CdZn2O3 (Cc), at 300 K by ML-r²SCAN+rVV10 => lattice thermal conductivity without isotope scattering 10 W m-1 K-1
Ge3Mg2Rh2 (C2/m), (20-1) slab by ML-r²SCAN => E_surf 1.0 J/m²
ScGaO3 (R3c) by ML-r²SCAN+rVV10 => predicted band gap 4.7 eV
NO3Sr2Ta (Cmcm), (100) slab by ML-r²SCAN => E_surf 0.8 J/m²
monoclinic Bi2Se3O10(100)/cubic SrTiO3(100) interface, coincidence cell 2 by ML-r²SCAN+rVV10 (remark: this method failed a lab check) => work of separation (WoS) 0.8 J/m²
ZrO2 with a Zn3Al metal gate, with 7 O/nm² at the interface by ML-r²SCAN (remark: a learned potential made the glass) => unrelaxed interfacial separation energy per unit area 3.9 J/m²
In0.25Al0.4375Ga0.3125N/Ga0.0625Al0.9375N, (10−10) orientation, at the in-plane lattice constant of GaN by ML-HSE06 with spin–orbit coupling (remark: this method failed a lab check) => conduction-band edge of the second layer above that of the first layer 1.3 eV
AsBa3N (C2/m), (001) slab by ML-r²SCAN => ionization potential 2.1 eV
ScCu2Ga in contact with 4H-SiC(000-1) by ML-r²SCAN => areal energy density of the interface 1.1 J/m²
Br3Mn (P-1) by ML-r²SCAN+U+rVV10 => E_f -0.8 eV atom⁻¹
BaO(001) with an Al3Sc(111) overlayer by ML-r²SCAN+rVV10 with HSE06 band edges => Schottky barrier height for electrons 0.4 eV
ZrO2 with a TiGa metal gate by ML-r²SCAN (remark: a learned potential made the glass; this method failed a lab check) => Φm,eff 3.9 eV
a-P-Y-O-N (cation ratio P:Y = 92:8, N/(N+O) = 0.24) by ML-r²SCAN with HSE06's shift (remark: a learned potential made the glass; this method failed a lab check) => predicted optical band gap (Tauc) 5.8 eV
amorphous Si77Ba23 oxide by ML-r²SCAN (remark: a learned potential made the glass) => total dielectric constant (electronic + ionic) 6.8
Cu3O4Si (P4_2/m) by ML-r²SCAN => mh 6 m_0
AsO7ReSr (P2_1) by ML-r²SCAN => incompressibility 39 GPa
SrNiO3 (Pm-3m), (211) surface by ML-RPBE => ΔE_Cl (RPBE) -0.1 eV
AsF11O2V2Zn (P4_2), (210) slab, from the bulk band edges by ML-r²SCAN+rVV10 => ionization potential 9.1 eV
CuOs2 (P-3m1) by ML-r²SCAN => shear modulus G 148 GPa
tetragonal SrAu2O4(100)/double perovskite Ca3WO6(001) heterointerface by ML-r²SCAN+rVV10 with HSE06 band edges => valence-band edge of the film above that of the substrate 0.8 eV
As2MgSe6 (P4_2/mnm) by ML-HSE => predicted band gap 0.1 eV
AgCd4Ga2LiSe8 (C2/c) by ML-r²SCAN => shear modulus G 16 GPa
CsCl-type YbIn(100)/cubic RuAl(100) interface by ML-r²SCAN+rVV10 (remark: this method failed a lab check) => work of separation (WoS) 4.4 J/m²
LuPd2Si2 (I4/mmm) by ML-r²SCAN => incompressibility 148 GPa
FGeLiO2 (P2_1/m) by ML-r²SCAN+rVV10 => predicted band gap 3.8 eV
KOsRu (P6_3/mcm) by ML-r²SCAN => incompressibility 56 GPa
HfSiO4 with a crystalline V3HfC4 metal gate by ML-r²SCAN (remark: a learned potential made the glass; this method failed a lab check) => Φm,eff 4.6 eV
Sc16In7Ge (P-3m1), (0001) surface by ML-rev-vdW-DF2 => electron work function 3.4 eV
C49 ZrSi2(021)/orthorhombic SrCaSi(001) interface by ML-r²SCAN+rVV10 (remark: this method failed a lab check) => work of separation (WoS) 1.6 J/m²
crystalline Hf3WN4 on amorphous HfSiO4 by ML-r²SCAN (remark: a learned potential made the glass; this method failed a lab check) => Φm,eff 4.9 eV
Pd(111) contact to 1L Bi2Se3 by ML-r²SCAN+rVV10 with HSE06 band edges (remark: this method failed a lab check) => Schottky barrier height for electrons -0.5 eV
Zr6FeAl2 in contact with CdS(10-10) by ML-r²SCAN with HSE06 band edges (remark: this method failed a lab check) => Schottky barrier height for electrons 0.0 eV